## C₁₆H₁₄BaO₈ [R3̄c]
ML-HSE results
predicted E_g: 4.78 eV

## MgCa(O2)2 [I41/amd]
ML-HSE results
predicted E_g: 5.04 eV

## Sc₂CuRbS₄ [Cmcm]
ML-HSE results
predicted E_g: 1.64 eV

## Ag₈Cd₃ZnGe₈P₁₆ [I4̄]
ML-HSE results
predicted E_g: 0.96 eV

## CsYTe₂ [R3m]
ML-HSE results
predicted E_g: 1.85 eV

## Bi₄Te₃Se₃ [R3m]
ML-HSE results
predicted E_g: 0.66 eV

## LiSrGdSe3 [C2/m]
ML-HSE results
predicted E_g: 2.17 eV

## BiRhSr₂ [P6₃/mmc]
ML-HSE results
predicted E_g: 0.00 eV